Task: estimate the ML-r2SCAN+U result for the ytterbium lanthanum uranium oxide Yb2LaUO6 (No. 14).
Answer: formation energy per atom -3.58 eV/atom

Q: What does ML-r2SCAN give for Cd7Pb2 intermetallic (No. 166)?
A: The bulk resistivity at room temperature is 22.7 μΩ-cm.

Task: estimate the ML-r2SCAN+rVV10 result for In4Y12TeSe7 (No. 25).
Answer: unscreened plasma frequency 2.54 eV

Task: estimate the ML-HSE06 result for RaRe2O8 (R-3).
Answer: predicted Eg 5.74 eV

Q: What does ML-r2SCAN+rVV10 give for the Co-terminated CoSi(111)–Ir(001) interface (remark: this method failed a lab check)?
A: The interface separation energy is 4.73 J/m2.

Q: What does ML-r2SCAN+rVV10 with HSE06 band edges give for P42/mnm NiF2(100) on Cmcm MgTi2O5(001)?
A: The VBM of the film relative to the substrate is -0.75 eV.

Task: estimate the ML-r2SCAN+U result for the actinium copper manganese oxide Ac4Cu3MnO12 (No. 229).
Answer: unscreened plasma frequency 2.13 eV

Task: estimate the ML model of a learned potential result for amorphous Ga6Ge8Se86.
Answer: specific mass 4.12 g cm⁻³

Q: What does ML-RPBE give for a (312) slab of Fe5Ni7 intermetallic (No. 12)?
A: The DFT-RPBE adsorption energy E_ads of C is 2.46 eV.

Q: What does ML-r2SCAN+rVV10 give for a CdAs2(100)/CdO(100) junction (remark: this method failed a lab check)?
A: The work of separation per unit area is 0.75 J/m2.

Q: What does ML-r2SCAN give for a-Si0.68Al0.32O1.38N0.3 (remark: a learned potential made the glass)?
A: The formation energy per atom (ΔEf) is -2.57 eV/atom.

Q: What does ML-r2SCAN give for Sr4O7(001) surface (No. 12)?
A: The ionisation energy is 4.77 eV.